Pt7PdK4O12 (Pc, monoclinic) by ML-r²SCAN → static k value 10.9
CuInGe2P4 (I-42m) by ML-HSE06+D3 → static k value 13.5
PbI2·2H2O (C2/c, monoclinic) by ML-r²SCAN → static k value 16.6
calcium zirconate (R-3, rhombohedral) by ML-r²SCAN → static k value 14.6
Os3TaSr8Ba4O20 (Cm, monoclinic) by ML-r2SCAN+U and HSE06 → static k value 18.1
LaOS (Cmce, orthorhombic) by ML-r²SCAN → static k value 15.0
CuP2O6 (P42/n) by ML-r2SCAN and HSE06 → static k value 5.16
SmRb3Sb2 (Ibam, orthorhombic) by ML-r2SCAN and r2SCAN+rVV10 → static k value 9.9
SnCoCl6 (R-3, rhombohedral) by ML-r2SCAN+U and HSE06 → static k value 5.87
AgLa2CsSe4 (Cmcm, orthorhombic) by ML-r2SCAN and r2SCAN+rVV10 → static k value 13.7
EuHI (P21212, orthorhombic) by ML-r2SCAN and r2SCAN+rVV10 → static k value 9.8
C16H14Cl2N2O2 (P-1, triclinic) by ML-r2SCAN and r2SCAN+rVV10 → static k value 4.09